Surrogate-model predictions

surrogate r2SCAN+rVV10 gives Fm-3m PrH2(110) grown on Pnma Pt2Ge3(100) an interface separation energy of 2.15 J/m².

surrogate r2SCAN+rVV10 predicts that I4/mmm La2BiO2(103) grown on Fm-3m Ca(100) has an interface separation energy of 1.27 J/m².

surrogate r2SCAN+rVV10 gives P63/mmc Ru(10-10) grown on I4/mmm MoSi2(001) an interface separation energy of 5.07 J/m².

surrogate r2SCAN+rVV10 gives Fm-3m LiH(100) on Fm-3m K2SnCl6(100) an interface separation energy of 0.17 J/m².

surrogate r2SCAN+rVV10 predicts that Fm-3m NbC(100) grown on F-43m InSb(100) (remark: this method failed a lab check: work of separation) has an interface separation energy of 1 J/m².

surrogate r2SCAN+rVV10 gives I4/mmm Ba2PbO4(001) on Pnma Sb2Se3(100) an interface separation energy of 0.47 J/m².

surrogate r2SCAN+rVV10 gives Im-3m Ta(100) on F-43m GaN(110) (remark: this method failed a lab check: work of separation) an interface separation energy of 3.06 J/m².

surrogate r2SCAN+rVV10 predicts that P-3m1 Ba5Ta4O15(0001) grown on R-3m Al4C3(0001) has an interface separation energy of 0.69 J/m².

surrogate r2SCAN+rVV10 predicts that Pm-3m RuAl(110) on P63/mmc Ta2AlC(0001) has an interface separation energy of 5.57 J/m².

surrogate r2SCAN+rVV10 gives Fm-3m Pt(110) grown on Fm-3m PtSn2(111) an interface separation energy of 3.3 J/m².

surrogate r2SCAN+rVV10 gives Fm-3m Cu(100) grown on Fd-3m ScNi2(110) an interface separation energy of 3.77 J/m².

surrogate r2SCAN+rVV10 predicts that I4/mmm VNi3(001) grown on P-3m1 Sc2C(10-10) has an interface separation energy of 3.07 J/m².

surrogate r2SCAN+rVV10 gives Immm Nb3B4(001) grown on P63/mmc PtSb(10-11) an interface separation energy of 3.78 J/m².

surrogate r2SCAN+rVV10 gives R-3m NaScO2(10-14) grown on F-43m CdSe(110) an interface separation energy of 0.41 J/m².

surrogate r2SCAN+rVV10 gives P2/c ScNbO4(110) grown on I23 Bi12SiO20(110) an interface separation energy of 1.1 J/m².

surrogate r2SCAN+rVV10 gives Pm-3m HfRu(110) grown on Fm-3m NdTe(100) an interface separation energy of 2.03 J/m².

surrogate r2SCAN+rVV10 gives Pnma Cr3C(010) grown on P6/mmm SrPd5(11-21) an interface separation energy of 4.5 J/m².

surrogate r2SCAN+rVV10 gives P63/mmc WSe2(0001) on Pmc21 InGaN2(010) [wurtzite (10-10)] an interface separation energy of 0.67 J/m².

surrogate r2SCAN+rVV10 gives P6/mmm YCu5(10-10) grown on Cmc21 Si2N2O(110) (remark: this method failed a lab check: work of separation) an interface separation energy of 2.68 J/m².

surrogate r2SCAN+rVV10 gives P-3m1 HfTe2(0001) grown on Fm-3m Ac(111) an interface separation energy of 1.63 J/m².

surrogate r2SCAN+rVV10 predicts that C2/m Nb2Se(001) grown on P63mc CdS(10-10) (remark: this method failed a lab check: work of separation) has an interface separation energy of 0.94 J/m².

surrogate r2SCAN+rVV10 predicts that P63/mmc Sm(0001) grown on Cc Ga2S3(010) (remark: this method failed a lab check: work of separation) has an interface separation energy of 2.37 J/m².

surrogate r2SCAN+rVV10 gives W2B(101) covered by K(110) (remark: this method has passed no lab check, and failed one on pairs that react) a work of interfacial separation per unit area of 1.24 J/m².

surrogate r2SCAN+rVV10 gives I-4 Zr3Te(100) grown on P63/mmc Tb(10-10) an interface separation energy of 2.46 J/m².